Machine-learning estimates, not calculations

Im$\bar{3}$m Fe(100) on a Pm$\bar{3}$m TiRu(100) substrate; ML-r²SCAN+rVV10; work of separation 4.38 J/m²
Cmcm TiSi2(010) on P63/m Nb3S4(10-10); ML-r²SCAN+rVV10; work of separation 2 J/m²
Pnma NiGe(001) on a P6$_{3}$/mmc TaS$_{2}$(0001) substrate; ML-r²SCAN+rVV10; work of separation 1.09 J/m²
I4/mmm In(001) on Pm-3m NbO(100); ML-r²SCAN+rVV10; work of separation 2.36 J/m²
Fd-3m LiGa(110) on F-43m HfPdSn(100); ML-r²SCAN+rVV10 (remark: this method failed a lab check: work of separation); work of separation 2.01 J/m²
Fm$\bar{3}$m PaN(100) on a R$\bar{3}$c Fe$_{2}$O$_{3}$(10$\bar{1}$1) substrate; ML-r²SCAN+rVV10 (remark: this method failed a lab check: work of separation); work of separation 3.36 J/m²
P63/mmc Tm(0001) on Pnnm Ti2Se(110); ML-r²SCAN+rVV10; work of separation 2.86 J/m²
Cmcm Pd3Te2(010) on Fm-3m HoN(100); ML-r²SCAN+rVV10 (remark: this method failed a lab check: work of separation); work of separation 1.7 J/m²